| Formula | Space group | Case | Method | Remark | Result |
|---|---|---|---|---|---|
| K4Cu2Te2S | C2/c | - | ML-r2SCAN meta-GGA | - | bulk modulus 16.7 GPa |
| AlOsNbMg | #216 | (100) facet | ML-r2SCAN meta-GGA | - | ionization potential 3.44 eV |
| Ta2C(10-10)/tetragonal BaTiO3(100) interface | - | - | ML-r2SCAN+rVV10 with HSE06 band edges | this method failed a lab check | electron barrier 0.17 eV |
| Ac2SiO3S2 | #87 | (110) facet | ML-r2SCAN meta-GGA | - | ionization potential 5.49 eV |
| a-Al0.52Si0.48O1.1N0.43 | - | - | ML-r2SCAN meta-GGA | a learned potential made the glass | predicted gap with tail states 3.52 eV |
| MoBi6O12 | #148 | Ti_Bi | ML-HSE06 hybrid DFT | further charges may be stable | transition level above valence band (+1/0) 2.24 eV |
| largely disordered LaRu–amorphous HfSiO4 interface | - | - | ML-r2SCAN meta-GGA | a learned potential made the glass | unrelaxed work of separation 2.66 J/m² |
| film of Co(0001) on BaO-terminated BaSnO3(001) (cubic perovskite type) | - | - | ML-r2SCAN+rVV10 with HSE06 band edges | - | electron barrier -0.41 eV |
| Pd3Sn on Ga2AsSb(110) | - | - | ML-r2SCAN with HSE06 band edges | this method failed a lab check | electron barrier 0.17 eV |
| a-Si0.54Ta0.24Y0.22O1.32N0.46 | - | - | ML-r2SCAN meta-GGA | a learned potential made the glass | formation energy -2.56 eV/atom |
| Rh (rhodium metal) | #225 | Se at infinite dilution | ML-r2SCAN meta-GGA | - | heat of solution from its element 1.02 eV |
| Zr2RuAuN | P42/m | - | ML-r2SCAN+rVV10 | - | bulk modulus 200 GPa |
| Ba2CoSbO6 | P21/c | - | ML-r2SCAN+U | without LO-TO splitting | highest zone-center phonon 730 cm-1 |
| a-HfO2-Y2O3-CaO (22.7 mol% Y2O3 and 13.5 mol% CaO, balance HfO2) | - | - | ML-r2SCAN meta-GGA | a learned potential made the glass | static dielectric constant 18.5 |
| PdScGe | #198 | Ge–Pd antisite pair, charge: 0 | ML-r2SCAN meta-GGA | - | energy to exchange two nearby atoms 1.45 eV |
| Na0.5Ag0.5TaO3/YScO3 on Ba0.5Pb0.5TiO3(001) | - | - | an ML model of a dielectric-dependent hybrid + spin-orbit coupling | this method failed a lab check | electron barrier from the first layer into the second 2.78 eV |
| HgCsCl3 | #14 | (010) facet, from the bulk band edges | ML-r2SCAN+rVV10 | - | ionization potential 6.88 eV |
| Rh2RaP4 | #139 | - | ML-r2SCAN meta-GGA | - | plasma frequency 3.81 eV |
| SnS (tin(II) sulfide) | #160 | (11-20) facet | ML-RPBE | - | adsorption energy of C by RPBE 4.73 eV |
| Ta5Si11 | C222 | - | ML-r2SCAN meta-GGA | - | formation energy -0.37 eV/atom |
| monolayer h-BN on Y(0001) | - | - | ML-r2SCAN+rVV10 with HSE06 band edges | this method failed a lab check | electron barrier 1.44 eV |
| S6CuCd5 | #71 | - | ML-r2SCAN meta-GGA | - | bulk modulus 78 GPa |
| Be3Zn2Te5 | #5 | H_i | an ML model of the study of a defect (r2SCAN, against HSE06's band edges) | further charges may be stable | defect's formation energy in mid-gap, under the growth that favours it 1.56 eV |
| In0.1875Al0.8125As/AlAs heterojunction grown on InP(001) | - | - | ML-HSE06 + spin-orbit coupling | this method failed a lab check | hole barrier from the first layer into the second 0.05 eV |
| OsNiF6 | #148 | - | ML-r2SCAN+U | without LO-TO splitting | highest zone-center phonon 640 cm-1 |
| Li3Y2TiTe6 | C2/m | - | ML-r2SCAN+rVV10 | - | electron effective mass 1.07 m_e |
| Ru4TiHf2Lu | #166 | (10-17) facet | ML-r2SCAN meta-GGA | - | work function 3.69 eV |
| film of Ni(001) on LiTaO3(10−10) (lithium niobate type) | - | - | ML-r2SCAN+rVV10 | this method failed a lab check | work of separation 1.50 J/m² |
| GaCuNb | #139 | - | ML-r2SCAN meta-GGA | - | plasma frequency 4.33 eV |
| YNa3Si2O7 | #14 | neutral V_O, O-rich growth conditions | ML-r2SCAN meta-GGA | - | formation energy 6.05 eV |
| face-centered cubic gold | - | Rh at infinite dilution | ML-r2SCAN meta-GGA | - | heat of solution from its element 0.53 eV |
| Ag2Cu2GaCdLu2 | #225 | - | ML-r2SCAN meta-GGA | - | bulk modulus 98 GPa |